F incorporated on the O sublattice (FO) in Sm2Ti2O5S2 in I4/mmm (in the growth that favours it most) was studied in ML-r²SCAN with HSE06 band edges (remark: further charges may be stable), where its midgap formation energy equals -0.32 eV.